Machine-learning estimates, not calculations

| formula | method | remark | result |
|---|---|---|---|
| scheelite-structured CaMoO4(112)/TiAl(101) interface | ML-r2SCAN+rVV10 | this method failed a lab check: a work of adhesion's change between two substrates | work of interfacial separation per unit area 1.75 J m-2 |
| film of cubic Th3P4(110) on rhombohedral Ba2BiSbO6(11-20) | ML-r2SCAN+rVV10 | - | interface separation energy 1.94 J m-2 |
| film of hexagonal TiSe(10-10) on fcc Pd(110) | ML-r2SCAN+rVV10 | - | interface separation energy 2.56 J m-2 |
| film of cubic ThN(100) on orthorhombic SrGd2O4(001) | ML-r2SCAN+rVV10 | this method failed a lab check: work of separation | interface separation energy 1.45 J m-2 |
| Fm-3m Co(111) on Fd-3m PrMg2(111) | ML-r2SCAN+rVV10 | - | interface separation energy 3.11 J m-2 |
| film of tetragonal TiAl(110) on tetragonal Hf3Ge2(110) | ML-r2SCAN+rVV10 | - | interface separation energy 3.23 J m-2 |
| Si3N4(0001) (β-silicon nitride type)/La(111) interface | ML-r2SCAN+rVV10 | this method failed its lab check | work of interfacial separation per unit area 2.81 J m-2 |
| film of cubic NiAl(110) on Heusler Co2MnGe(110) | ML-r2SCAN+rVV10 | - | interface separation energy 4.17 J m-2 |
| Pm-3m BaMoO3(110) on Pm-3m NbRh3(110) | ML-r2SCAN+rVV10 | - | interface separation energy 2.66 J m-2 |
| film of orthorhombic LaYO3(100) on orthorhombic SrGd2O4(001) | ML-r2SCAN+rVV10 | - | interface separation energy 1.44 J m-2 |
| P6/mmm FeSn(0001) on Pm-3m MgAg(111) | ML-r2SCAN+rVV10 | - | interface separation energy 2.1 J m-2 |
| film of tetragonal Ta3B2(110) on orthorhombic CsPbBr3(010) | ML-r2SCAN+rVV10 | this method failed a lab check: work of separation | interface separation energy 1.76 J m-2 |
| Ta-terminated CuAl2-structured Ta2B(001)/Zn(0001) interface | ML-r2SCAN+rVV10 | this method has passed no lab check, and failed one on pairs that react | work of interfacial separation per unit area 3.12 J m-2 |
| film of hexagonal Tc(0001) on cubic KMgF3(100) | ML-r2SCAN+rVV10 | this method failed a lab check: work of separation | interface separation energy 0.71 J m-2 |
| film of orthorhombic LaRh(001) on cubic Fe(111) | ML-r2SCAN+rVV10 | - | interface separation energy 2.83 J m-2 |
| film of rhombohedral NiS(02-21) on cubic Cu3TaS4(110) | ML-r2SCAN+rVV10 | this method failed a lab check: work of separation | interface separation energy 0.7 J m-2 |
| anti-anatase-structured Mo2N(100)/Pb(001) interface | ML-r2SCAN+rVV10 | this method has passed no lab check, and failed one on pairs that react | work of interfacial separation per unit area 1.65 J m-2 |
| film of trigonal HfTe2(0001) on orthorhombic GeSe(100) | ML-r2SCAN+rVV10 | this method failed a lab check: work of separation | interface separation energy 0.33 J m-2 |
| film of cubic MgAg(111) on cubic Ge(100) | ML-r2SCAN+rVV10 | this method failed a lab check: work of separation | interface separation energy 1.72 J m-2 |
| Ta(110) on B-ended W2B(001) (CuAl2 structure) | ML-r2SCAN+rVV10 | this method has passed no lab check, and failed one on pairs that react | work of interfacial separation per unit area 5.5 J m-2 |
| film of bcc Mo(110) on rhombohedral SmSI(0001) | ML-r2SCAN+rVV10 | this method failed a lab check: work of separation | interface separation energy 0.79 J m-2 |
| film of rhombohedral Pt3Te4(0001) on cubic Ir(111) | ML-r2SCAN+rVV10 | - | interface separation energy 2.05 J m-2 |
| Cmcm SrSn(010) on I4/mcm Ta5Si3(110) | ML-r2SCAN+rVV10 | - | interface separation energy 1.8 J m-2 |
| film of tetragonal InGaP2(100) [zincblende (110)] on orthorhombic BaB2Se6(001) | ML-r2SCAN+rVV10 | - | interface separation energy 0.29 J m-2 |